the Mg-Al-Ir-Os compound Mg2Al6Ir10Os [I-4m2] was studied in ML-r2SCAN+rVV10, where its energy of formation equals -0.72 eV/atom.

Within ML-r2SCAN+rVV10, the (001) surface plane of CoMnS2 (cobalt manganese sulfide) [P-4m2] is found to have a work function of 5.33 eV.

Within ML-r2SCAN+rVV10 with HSE06 band edges, Ag(001) on NaCl(110) (rock salt structure) is found to have an electron barrier of 2.62 eV.

a bilayer of SnSe was studied in ML-r2SCAN+rVV10 (remark: this method failed a lab check), where its work of separation equals 0.494 J/m².